Approximate values from a learned model for materials that may not exist

formula; space group; method; universal anisotropy index A^U
BaCa₂WN₄; #31; ML-r2SCAN; 1.89
IrS₆I₃; #167; ML-r2SCAN+rVV10; 3.5
Sr₇Sm₉Zn₆Ni₄Au₁₂; #139; ML-r2SCAN; 0.31
Ca2Ir4SbAs3; P-4m2; ML-r2SCAN; 0.250
Ag5CoF8; C2/m; ML-r2SCAN; 3.5
Ba₃BiSb; #221; ML-r2SCAN+rVV10; 1.10
Y₂MnPb₉; #10; ML-r2SCAN; 1.15
Mg₁₄InTi; #123; ML-r2SCAN; 1.55